Estimated by a model fitted to DFT

zircon (ZrSiO4), Cu at an interstitial site next to vanadium at an interstitial site
functional: ML-estimated HSE06
remark: shallow levels aren't counted
transition level ε(+3/+2) measured from the VBM: 3.17 eV

β-Ga2O3, S-on-O substitution adjacent to Re at a site normally held by Ga
functional: surrogate HSE06
remark: shallow levels aren't counted
+3/+2 level, VBM-referenced: 1.43 eV

polar orthorhombic HfO2, Cd on Hf's site next to interstitial Na
functional: estimated HSE06
remark: shallow levels aren't counted
energy of the 0/-1 transition above the valence band top: 0.92 eV

θ-Al2O3, Cd on the Al sublattice immediately neighbouring the Y-on-Al substitution
functional: surrogate HSE06
remark: shallow levels aren't counted
energy of the 0/-1 transition above the valence band top: 1.1 eV

β-Si3N4, S in place of one N atom beside P substituting for Si
functional: ML-predicted HSE06
remark: shallow levels aren't counted
energy of the -2/-4 transition above the valence band top: 5.49 eV

α-quartz SiO2, P on Si's site next to interstitial C
functional: surrogate HSE06
remark: shallow levels aren't counted
energy of the +2/+1 transition above the valence band top: 1.87 eV

wurtzite GaN, nearest-neighbor pair of a F_i interstitial and a C interstitial
functional: estimated HSE06
remark: shallow levels aren't counted
transition level above valence band (0/-1): 2.52 eV

bixbyite In2O3 in Ia-3, single In atom replacing O directly beside substitutional Zr on the In site
functional: ML-predicted HSE06
remark: shallow levels aren't counted
ε(+6/+4) above the valence band maximum: 0.98 eV

zinc-blende GaP, Cu_Ga-N_P complex
functional: ML-HSE06
remark: shallow levels aren't counted
location of ε(0/-1) above the valence band edge: 0.19 eV

HfZrO4 in Pc, one La atom in place of a host Hf atom with the Ag_Zr substitutional defect as its nearest neighbour, an ordered alloy
functional: estimated HSE06
remark: shallow levels aren't counted
-1/-2 ionization level above the VBM: 1.21 eV

4H-SiC in P63mc, O at a site normally held by Si with Al at a site normally held by Si as its nearest neighbour
functional: ML-HSE06
remark: shallow levels aren't counted
ε(+1/0) referenced to the valence band edge: 1.09 eV

cubic BN, Li substituting for B next to substitutional Y on the B sublattice
functional: estimated HSE06
remark: shallow levels aren't counted
transition level for -1/-2 relative to the VBM: 2.48 eV

cuprite Cu2O, Be_Cu-Cu_O complex
functional: ML-predicted HSE06
remark: shallow levels aren't counted
E(+2/+1) − E_VBM: 0.97 eV

quartz-type GeO2, Te-on-O substitution in the first coordination shell of Be substituting for Ge
functional: ML-predicted HSE06
remark: shallow levels aren't counted
+3/+2 charge-state transition energy above the VBM: 0.74 eV

HfSiO4 in I41/amd, Ta_Hf-Fe_i pair
functional: ML-predicted HSE06
remark: shallow levels aren't counted
+2/+1 charge-state transition energy above the VBM: 3.45 eV

monoclinic ZrO2, Mg substituting for Zr and Be on the Zr sublattice side by side
functional: surrogate HSE06
remark: shallow levels aren't counted
thermodynamic charge transition level (0/-1) from the valence band: 1.49 eV